Estimates, from a fitted model

For each compound: ML-estimated energy gap [eV]; ML-estimated Debye temperature [kelvins]
CuCoW3O8: 1.19 377
BaBiBr0.08Cl0.92O2: 3.58 198
Ho2ZrS5: 1.54 316
Cmcm KLi2Br3: 7.08 205
SrTe2S2O: 1.83 203
YI2.96F0.04: 3.61 125
SrZnAsF0.97Cl0.03: 1.71 321
CaMo0.9W0.1O4: 4.37 391
AgLaS2O8: 5.56 328
Pd0.05Pt0.95O2: 1.29 398
RhSbS4: 1.23 265
CsK6EuSiTe7: 1.54 132
C2/c BaMnMo2O6: 1.05 392
MgRb0.06Ga1.94Se4: 2.86 232
Ba0.08Sr0.92MnGe2O6: 3.31 404
LiMn2P3O10: 5.78 517
ScTi6Bi9O27: 3.57 338
RbPrO2: 4.42 320
GdGa0.03In2.97S6: 1.20 264
Ag2K0.8Nd0.2Sb: 0.57 159
V2Mo2O11: 1.97 395
CsAuSe2: 1.55 115
K4Zr2.75Sb0.25Se15: 1.80 184
GeSe4W: 1.02 202
CsV2S4: 0.52 224
Y3BiSe6: 0.97 229
Rb2Li2TiS4: 3.01 231
CaMg2P2: 2.15 470
Tl0.6Rb1.4HgSnTe4: 0.91 120
RbNd9O14: 4.90 356
Cu2HgSe4Si: 1.26 220
Rb3Eu2Ag5P4: 0.94 192